Estimates from a network trained on simulations for known or invented materials (not simulated directly).

When non-crystalline Al-Si-Sr-O-N (cation ratio Al:Si:Sr = 46:43:11, N/(N+O) = 0.06) is calculated with ML-HSE06 (remark: a learned potential made the glass), the estimated E_g including tail states is 4.86 eV. We ran ML-r2SCAN on non-crystalline Si-Sc-O-N (cation ratio Si:Sc = 95:5, N/(N+O) = 0.34) (remark: a learned potential made the glass) and found that its estimated E_g including tail states is 3.27 eV. We ran ML-HSE06 on non-crystalline Si-Y-Sc-O-N (cation ratio Si:Y:Sc = 60:35:5, N/(N+O) = 0.4) (remark: a learned potential made the glass) and found that its estimated E_g including tail states is 4.33 eV. We ran ML-r2SCAN on amorphous Mg53Si47 oxynitride with 40% N (remark: a learned potential made the glass) and found that its estimated E_g including tail states is 3.08 eV. We ran ML-HSE06 on non-crystalline Ga–Ge–As–Se (4 at.% Ga, 55 at.% Ge, 3 at.% As and 38 at.% Se) (remark: a learned potential made the glass) and found that its estimated band gap (tail states excluded) is 1.64 eV. We ran ML-HSE06 on non-crystalline SiMgOx (Si:Mg = 67:33) (remark: a learned potential made the glass) and found that its estimated E_g including tail states is 5.51 eV. We ran ML-r2SCAN+D3 on non-crystalline Ga–Mg–Te–S (9 at.% Ga, 3 at.% Mg, 18 at.% Te and 70 at.% S) (remark: a learned potential made the glass) and found that its estimated band gap (tail states excluded) is 1.23 eV. When non-crystalline TiLaSrSiOx (Ti:La:Sr:Si = 53:21:14:12) is calculated with ML-r2SCAN (remark: a learned potential made the glass), the estimated E_g including tail states is 3.34 eV. When amorphous Si81Mg19 oxynitride with 33% N is calculated with ML-HSE06 (remark: a learned potential made the glass), the estimated E_g including tail states is 4.48 eV. When amorphous Mg71Si23Y6 oxide is calculated with ML-HSE06 (remark: a learned potential made the glass), the estimated E_g including tail states is 4.97 eV. We ran ML-r2SCAN+D3 on amorphous As34Si20S46 (remark: a learned potential made the glass) and found that its estimated band gap (tail states excluded) is 2.15 eV. We ran ML-HSE06 on non-crystalline Si–Te–Se (28 at.% Si, 19 at.% Te and 53 at.% Se) (remark: a learned potential made the glass) and found that its estimated band gap (tail states excluded) is 2.39 eV.